Estimated by a model fitted to DFT

According to surrogate r2SCAN+rVV10, VB(010) on KErTe₂(0001) (remark: this method failed a lab check: work of separation) has an ideal work of separation of 0.4 J/m^2.
According to surrogate r2SCAN+rVV10, Pb(001) on La-ended La2SiO5(010) (X1 oxyorthosilicate structure) (remark: this method failed a lab check: a work of adhesion's change between two substrates) has an ideal work of separation of 0.5 J/m^2.
At the surrogate r2SCAN+rVV10 level, α-W(110) on ZnSb(001) (remark: this method failed a lab check: work of separation) shows an ideal work of separation of 2.4 J/m^2.
According to surrogate r2SCAN+rVV10, Pm-3m PrHg(100) on I4/mmm OsAl2(001) (remark: this method failed a lab check: work of separation) has an ideal work of separation of 2.4 J/m^2.
At the surrogate r2SCAN+rVV10 level, PbSe(110) on Y₃TaO₇(100) shows an ideal work of separation of 0.8 J/m^2.
At the surrogate r2SCAN+rVV10 level, CoGe(001) on Ba₂Nb₅O₉(001) shows an ideal work of separation of 2 J/m^2.
According to surrogate r2SCAN+rVV10, F-43m NiMnSb(110) on Pm-3m YPd3(110) has an ideal work of separation of 3.2 J/m^2.
According to surrogate r2SCAN+rVV10, I4/mmm In(001) on Im-3m Mo(100) has an ideal work of separation of 3.5 J/m^2.